A fitted model's guesses for real and hypothetical materials (not first-principles results).

[ML-r2SCAN and r2SCAN+rVV10] NaTlTcBr6 (P-31c, No. 163): static permittivity = 9.1
[ML-HSE06 hybrid DFT] Fr2KRbHfSnO6 (Cc, No. 9): static permittivity = 10.8
[ML-r2SCAN meta-GGA] BaSc2(TeO3)4 (P-1, No. 2): static permittivity = 16.8
[ML-r2SCAN and HSE06] Cu2SrF6 (Pnnm): static permittivity = 6.55